Estimates for ideal, clean interfaces

Crystal; Method; W_sep [J/m2]
Fddd Sc2S3(001) on Cmcm NaAlF4(010); ML-r²SCAN+rVV10; 0.5
cubic Nb3Al2C(110) on top of cubic YH2(110); ML-r²SCAN+rVV10; 2.43